Machine-learning estimates, not calculations

## Pd(100) (Fm-3m) on TiRu(100) (Pm-3m)
ML-r2SCAN+rVV10 results
ideal work of separation: 5.46 J/m^2

## B-terminated HfB$_{2}$(0001)/Ba(110) interface
ML-r2SCAN+rVV10 results
remark: this method has passed no lab check, and failed one on pairs that react
ideal work of separation: 3.14 J/m^2

## Ir$_{3}$Ge$_{7}$(100) (Im-3m) on TiB$_{2}$(10-12) (P6/mmm)
ML-r2SCAN+rVV10 results
ideal work of separation: 3.41 J/m^2

## FeRh(111) (Pm-3m) on MoO$_{2}$(101) (P4$_{2}$/mnm)
ML-r2SCAN+rVV10 results
ideal work of separation: 2.85 J/m^2

## Al-terminated Ti$_{3}$AlC$_{2}$(0001)/Rh(111) interface
ML-r2SCAN+rVV10 results
remark: this method has passed no lab check, and failed one on pairs that react
ideal work of separation: 4.95 J/m^2

## Ti$_{3}$SiC$_{2}$(0001) (P6$_{3}$/mmc) on Pt$_{2}$Si(100) (I4/mmm)
ML-r2SCAN+rVV10 results
ideal work of separation: 4.69 J/m^2

## Pm-3m Ni3Ge(111) on R-3 ZnSnF6(01-12)
ML-r2SCAN+rVV10 results
remark: this method failed a lab check: work of separation
ideal work of separation: 0.43 J/m^2

## WB$_{2}$(0001) (P6$_{3}$/mmc) on AgTcO$_{4}$(101) (I4$_{1}$/a)
ML-r2SCAN+rVV10 results
remark: this method failed a lab check: work of separation
ideal work of separation: 3.51 J/m^2

## SrTl(111) (Pm-3m) on NiPS$_{3}$(001) (C2/m)
ML-r2SCAN+rVV10 results
remark: this method failed a lab check: work of separation
ideal work of separation: 1 J/m^2

## I4/mmm Hf3Te2(001) on Cmcm TaB(111)
ML-r2SCAN+rVV10 results
ideal work of separation: 1.11 J/m^2

## Ta$_{2}$C(0001) (P-3m1) on RbYS$_{2}$(0001) (R-3m)
ML-r2SCAN+rVV10 results
remark: this method failed a lab check: work of separation
ideal work of separation: 0.34 J/m^2

## Tb(0001) (P6$_{3}$/mmc) on ZrNi$_{3}$(10-11) (P6$_{3}$/mmc)
ML-r2SCAN+rVV10 results
ideal work of separation: 4.03 J/m^2

## Mo(100) (Im-3m) on MoP(10-10) (P-6m2)
ML-r2SCAN+rVV10 results
ideal work of separation: 5.19 J/m^2

## F-43m GaN(110) on Pnma GdScO3(100)
ML-r2SCAN+rVV10 results
ideal work of separation: 2.01 J/m^2

## Zr(10-11) (P6$_{3}$/mmc) on Cu$_{2}$CdSiTe$_{4}$(001) (I-42m)
ML-r2SCAN+rVV10 results
remark: this method failed a lab check: work of separation
ideal work of separation: 2.35 J/m^2

## Sr$_{2}$Nb$_{5}$O$_{9}$(001) (P4/mmm) on IrO$_{2}$(100) (P4$_{2}$/mnm)
ML-r2SCAN+rVV10 results
ideal work of separation: 2.52 J/m^2

## Pmn21 Cu3PSe4(010) on Fd-3m C(110)
ML-r2SCAN+rVV10 results
ideal work of separation: 1.9 J/m^2

## V$_{2}$AlC(0001) (P6$_{3}$/mmc) on VTc(110) (Pm-3m)
ML-r2SCAN+rVV10 results
ideal work of separation: 5.53 J/m^2

## P42/mnm MoO2(001) on Pmc21 ScAlN2(010) [wurtzite (10-10)]
ML-r2SCAN+rVV10 results
remark: this method failed a lab check: work of separation
ideal work of separation: 2.81 J/m^2

## Ni$_{2}$B(110) (I4/mcm) on Be(0001) (P6$_{3}$/mmc)
ML-r2SCAN+rVV10 results
ideal work of separation: 4.43 J/m^2

## I4/mcm Mo5Si3(101) on F-43m BeS(110)
ML-r2SCAN+rVV10 results
remark: this method failed a lab check: work of separation
ideal work of separation: 1.37 J/m^2

## LiYF$_{4}$(101)/Sr(001) interface
ML-r2SCAN+rVV10 results
remark: this method failed a lab check: a work of adhesion's change between two substrates
ideal work of separation: 0.49 J/m^2

## TiN(100) (Fm-3m) on Mo$_{3}$B$_{2}$(201) (P4/mbm)
ML-r2SCAN+rVV10 results
ideal work of separation: 2.33 J/m^2

## BaO(001)/Cd(0001) interface
ML-r2SCAN+rVV10 results
remark: this method failed a lab check: a work of adhesion's change between two substrates
ideal work of separation: 0.66 J/m^2